# Output of a DFT surrogate for materials that may not exist (not simulated directly)

crystal & symmetry & case & method & ionisation energy [eV] \\
\hline
RuOsTe$_{4}$ & P2/m & (110) slab & ML-r²SCAN+rVV10 & 4.86 \\
Na$_{4}$ThNp$_{3}$Hg$_{3}$S$_{11}$ & P$\bar{1}$ & (001) slab & ML-r²SCAN+rVV10 & 4.63 \\